Machine-learning estimates, not calculations

At the estimated HSE06 level, the (Ga_{Mg} + Mn_{i}) complex in MgO (remark: shallow levels aren't counted) shows a transition level above valence band (0/-1) of 5.62 eV.

According to estimated HSE06, the (Ca_{Al} + C_{i}) complex in AlN (remark: shallow levels aren't counted) has a transition level above valence band (-1/-2) of 4.19 eV.

According to ML-estimated HSE06, the (F_{N} + v_{N}) complex in cubic BN (F-43m) (remark: shallow levels aren't counted) has a transition level above valence band (+3/+2) of 2.16 eV.

According to ML-estimated HSE06, the (As_{Si} + Cl_{Si}) complex in 4H-SiC (remark: shallow levels aren't counted) has a transition level above valence band (+4/+3) of 0.19 eV.